Q: What does ML-HSE06 + SOC give for the AlAs0.125Sb0.875/In0.25Ga0.75Sb heterojunction, strained to InP (110) (remark: this method failed a lab check)?
A: The conduction band lineup (In0.25Ga0.75Sb measured from AlAs0.125Sb0.875) is -0.16 eV.

Q: What does ML-r²SCAN give for CaSi on amorphous SiO2 (remark: a learned potential made the glass; this method failed a lab check)?
A: The eWF is 3.01 eV.

Q: What does ML-r2SCANh give for KGdHfO4 (Cmcm, No. 63)?
A: The enthalpy of formation is -3.36 eV/atom.

Q: What does ML-r2SCAN+rVV10 give for R-3c Al2O3 (11-23) deposited on Pm-3m Ti3InN (100) (remark: this method failed a lab check)?
A: The ideal work of separation is 2.69 J/m^2.

Task: estimate the ML model of the study of adsorption in HSE06+D4 (starting from r2SCAN's structures) result for the (10-1) facet of TiP7 (P2, No. 3).
Answer: F adsorption energy (HSE06+D4) -0.85 eV

Q: What does ML-r²SCAN give for ordered MgSr0.5Ca2.5 (P-3m1, No. 164)?
A: The plasma frequency is 3.21 eV.

Task: estimate the ML-r²SCAN result for KLi3Cu2As2 (Pm, No. 6).
Answer: effective mass of holes 0.52 m₀

Task: estimate the ML-r²SCAN result for Mg8Zn2AgSb3 (Cmmm, No. 65).
Answer: enthalpy of formation -0.24 eV/atom

Task: estimate the ML model of a dielectric-dependent hybrid + SOC result for the NaTa0.25Sb0.75O3/NaNbO3 heterojunction, strained to SrTiO3 (001) (remark: this method failed a lab check).
Answer: conduction band lineup (NaNbO3 measured from NaTa0.25Sb0.75O3) -0.36 eV

Q: What does ML-r²SCAN give for the (010) facet of CsTh8Bi3Se12 (C2/m, No. 12)?
A: The WF is 3.53 eV.

Task: estimate the ML-r²SCAN result for Lu2HfO4Se (R-3m, No. 166).
Answer: effective mass of holes 0.77 m₀

Task: estimate the ML-r²SCAN result for K2YBiMo2W2O16 (P-1, No. 2).
Answer: shear elastic modulus 23.0 GPa

Q: What does ML-r²SCAN give for an amorphous SiO2/HfO2 gate stack with 10.9×10¹⁴ cations/cm² in its 50% La–50% Nb oxide dipole layer (remark: a learned potential made the glass; this method failed a lab check; the HfO2 is largely crystalline)?
A: The threshold voltage shift ΔV_th is -0.374 V.

Q: What does ML-r2SCAN+rVV10 with HSE06 band edges give for an I4/mcm Zr2Si (101)/Fm-3m CaO (100) Schottky contact (remark: this method failed a lab check)?
A: The barrier height Φ_Bn is 1.26 eV.

Task: estimate the ML-r²SCAN result for Ti3Te2RuRh18 (I4/mcm).
Answer: plasma frequency 3.79 eV

Task: estimate the ML-r²SCAN result for PbCa2F6 (P-31m, No. 162).
Answer: bulk modulus 66 GPa

Task: estimate the ML-r2SCAN+rVV10 result for Cs8K7TlS8 (F-43m, No. 216) (remark: without LO-TO splitting).
Answer: top zone-centre optical mode 210 cm⁻¹

Task: estimate the ML-r2SCAN+rVV10 with HSE06 band edges result for the Pd (110)–1L arsenene interface (remark: this method failed a lab check).
Answer: barrier height Φ_Bn 0.98 eV

Q: What does ML-r²SCAN give for Y4Ga2O (P21/m, No. 11)?
A: The predicted band gap is 0.00 eV.

Q: What does ML-r²SCAN give for Fe5AlSi4 (P-3, No. 147)?
A: The shear elastic modulus is 137 GPa.

Task: estimate the ML-r²SCAN result for one indium and one manganese atom with their lattice sites swapped in MnIn (I41md, No. 109) (charge: 0).
Answer: energy cost of swapping two nearby atoms 0.72 eV

Q: What does ML-r2SCAN+rVV10 give for Sr2MgTeO6 (I-4, No. 82)?
A: The average lattice thermal conductivity κ_L at 300 K without isotope scattering (Boltzmann transport equation, r2SCAN) is 2.44 W/(m·K).

Q: What does ML-HSE06 give for an Al_Se center in CsMgScSe2S (P21, No. 4) (remark: further charges may be stable)?
A: The (-1/0) defect level above the top of the valence band is 2.17 eV.

Q: What does ML-r2SCAN+rVV10 give for Pnma YF3(101) on R-3m PtCoO2(0001) (remark: this method failed a lab check)?
A: The ideal work of separation is 1.81 J/m^2.